Estimates, from a fitted model

compound | ML-estimated lattice constant a [Å]
Ce2O2BaN2 (space group P-3m1) = 4.218
trigonal Mg(FeC)₂ (space group P3̄m1) = 3.296
tetragonal Fe₀.₁₁Mg₀.₈₉Sb₂O₄ (space group P4₂/mbc) = 8.90
tetragonal EuAg₀.₈₀₇₅Tl₀.₁₄₂₅TeF (space group P4/nmm) = 4.589
rhombohedral Cr₂Rh₃S₂ (space group R3̄m) = 6.66
cubic Co₀.₁₉Fe₃.₈₁N (space group Pm3̄m) = 4.472
rhombohedral Mn₀.₂Mg₀.₈SnO₃ (space group R3̄) = 6.72
rhombohedral Mn₀.₈Co₀.₂ScSbTe₄ (space group R3̄m) = 4.583
cubic Sr₂ScCoO₅ (space group Pm3̄m) = 4.417
cubic Rb₀.₀₂K₀.₉₈Fe₁.₃₃Sb (space group F4̄3m) = 5.488
tetragonal Mn₄Ge₇ (space group P4̄c2) = 6.050
tetragonal Pt₃P (space group I4̄) = 6.69
rhombohedral NaGe₂Sb₂ (space group R3̄m) = 4.427
rhombohedral Ge₀.₁₅B₀.₈₅ (space group R3̄m) = 4.858
tetragonal DyNi₃Si (space group P4mm) = 4.716
Ba5Si3H (space group I4/mcm) = 8.41
cubic LaAu₀.₇Zn₂.₃ (space group Pm3̄m) = 5.985
cubic La₃NdH₁₂ (space group Fm3̄c) = 6.62
Ce2W7 (space group P63/mmc) = 6.90
cubic Pd₀.₉Pt₀.₁ (space group Fm3̄m) = 5.792
BaCo2 (space group Fd-3m) = 7.23
tetragonal Mo₃.₉Ni₁.₁Si₃ (space group I4/mcm) = 7.88
hexagonal Cu₄H₆C₆N₉I₃S (space group P6₃/mmc) = 8.79
tetragonal AlSi₂Cu₂ (space group I4/mmm) = 3.782
tetragonal NdMoS₂ (space group P4/mmm) = 3.991
hexagonal MoSe₁.₄₅Te₀.₅₅ (space group P6₃/mmc) = 3.341
tetragonal Li₄MgN₂ (space group I4₁/amd) = 4.505
hexagonal EuInMn (space group P6̄2m) = 6.86
rhombohedral RbHo₀.₀₀₁NbIn₀.₀₀₉O₃ (space group R3c) = 5.922
cubic Nb₀.₂₉Ir₀.₇₁ (space group Fm3̄m) = 4.502
tetragonal CdAs₁.₃₃Bi₀.₆₇ (space group I4₁22) = 8.53
rhombohedral LiSmS₂ (space group R3̄m) = 4.065